Estimates, from a fitted model

# ML-estimated thermal conductivity [W/(cm K)]; ML-estimated enthalpy of formation ΔH_f [eV/at.]; ML-estimated bulk modulus [GPa]; ML-estimated Debye temperature θ_D [K]
KZnBr3 is 0.0058 -1.5 14.3 145
Ba3Tl4Cr2Sn3O17 is 0.0169 -2.0 122 320
SmTa3O9 is 0.0205 -3.3 169 449
CoGeS is 0.093 -0.41 128 520
Rb2NaTbCl6 is 0.0087 -2.4 20.0 197
Cu3NbS3.98Se0.02 is 0.0394 -0.71 43.0 288
Sr11Si8Bi6P14 is 0.0184 -0.79 52 259
Sm0.08Ho0.92NbS4 is 0.0148 -1.6 80 284
MgPbC2F6 is 0.0131 -2.3 39.5 267
Pm-3m Mn71Si29 is 0.058 -0.30 164 495
Cs0.8Rb0.2F is 0.0065 -2.9 25.9 181
Fm-3m Mg2Ge0.74Si0.26 is 0.0380 -0.33 54 496
Gd2Pb2W2O13 is 0.0249 -2.3 134 331
Rb2SnI5.5Cl0.5 is 0.00384 -1.1 11.1 104
PrH3(GeSe2)3 is 0.0085 -0.50 23.6 185
La6As2Ru is 0.0101 -0.8 52 185
PtGa2Te3Se2 is 0.0162 -0.45 42.4 192
NaBr0.9I0.1 is 0.0154 -1.8 20.0 209
KY(MoO4)2 is 0.0306 -2.5 61 321
Li14Ag2As2Se13 is 0.0072 -1.0 31.8 237
lutetium gallium garnet is 0.074 -2.9 183 505
CsAg5S3 is 0.00228 -0.39 39.2 164
SmCd3As3 is 0.0195 -0.57 57 228
Rb3Ag9As4Se12 is 0.00228 -0.38 23.1 139